Rough figures, taken from calculations and perturbed at random.

For the work of separation of a cubic TiW(100) [bcc (100)]/cubic Pd(100) junction, approximate r2SCAN+rVV10 yields about 5.5 J/m².
The approximate DFT (r2SCAN) data give the vacancy formation energy for W-vacancy-assisted migration of W-site Au in W as about 3.63 eV.
The approximate PBE0 result for the metastable transition level above valence band (+4/+3) of the La(Hf)-N(O) associate in HfO2 (Pca21) (remark: La_Hf–N_O(+4) has rearranged away from the named sites; La_Hf–N_O(+4) may not be converged) is about 1.27 eV.
If approximate hybrid DFT (HSE06) is used for the Al(Zr)-Ta(Zr) associate in baddeleyite (ZrO2), the resulting transition level above valence band (0/-1) is 4.93 eV.
Checked the approximate DFT (r2SCAN) conduction band offset (In0.5Ga0.5As less InP) for the In0.5Ga0.5As/InP(001) heterojunction and got -0.42 eV.
This section concerns N on O's site next to interstitial H in α-Al2O3 (R-3c) (remark: N_O–H_i(+4) may not be converged; the host may rearrange around N_O–H_i(+4)), whose metastable transition level above valence band (+4/+3) in approximate PBE0 is about 1.0 eV.
